Machine-learning estimates, not calculations

{"formula": "h-BN", "sg": "P63/mmc", "case": "Hf replacing a B atom next to Si at a B site", "xc": "ML-estimated HSE06", "neutral complex dissociation energy [eV]": 1.8}
{"formula": "β-Ga2O3", "sg": "C2/m", "case": "first-neighbour pair formed by the Zr-on-Ga substitution and a single Co interstitial", "xc": "estimated HSE06", "association energy for Zr_Ga(+1) + Co_i(+1) + 2 e⁻ → Zr_Ga–Co_i(0) [eV]": -0.42}
{"formula": "o-HfO2", "sg": "Pca21", "case": "Ti-on-Hf substitution next to W on the Hf sublattice", "xc": "ML-predicted HSE06", "remark": "shallow levels aren't counted", "transition level below conduction band (-6/-8) [eV]": 0.05}
{"formula": "c-Si", "case": "extra, interstitial Si atom beside a Li interstitial", "xc": "ML-predicted HSE06", "remark": "shallow levels aren't counted", "ε(+3/+1) − E_V [eV]": 0.13}